Estimates for ideal, clean interfaces

hexagonal La(0001)/Ni(111) interface; ML-r2SCAN+rVV10; separation work 3.55 J/m²
fluorite-structured PbF2(110)–Ir(111) interface; ML-r2SCAN+rVV10 (remark: this method failed a lab check: a work of adhesion's change between two substrates); ideal work of separation (W_sep) 0.67 J/m²
Fm-3m Co(110) on R-3c Ga2O3(01-12); ML-r2SCAN+rVV10 (remark: this method failed a lab check: work of separation); separation work 1.8 J/m²
hexagonal La(0001)/TmMg(110) interface; ML-r2SCAN+rVV10; separation work 1.91 J/m²